Neural-network predictions (not first-principles results):

rhombohedral ZnTiO3(0001)/cubic CaF2(111) | ML-r2SCAN+rVV10 | shortest distance across 2.0 Å
BeS (I23) | ML-r2SCAN | highest phonon frequency 671 cm-1
C6H16Br4CoN2 (C2/c) | ML-r2SCAN+rVV10 | estimated least direct gap 1.8 eV
glassy Zr18Sn9.3Si3.7Hf2.3O66.7 | ML-r2SCAN with HSE06's shift (remark: a learned potential made the glass; this method failed a lab check) | refractive index at 633 nm 2.06